tetragonal Ag2MgSnSe4 (P-42m), neutral Sn vacancy defect, tin-rich environment | ML-DFT-r2SCAN | defect formation enthalpy ΔH_f: 3.61 eV
triclinic Pa2Zn2PBr8Cl2 (P-1) | ML-r²SCAN+rVV10 | CBM effective mass: 17.3 m₀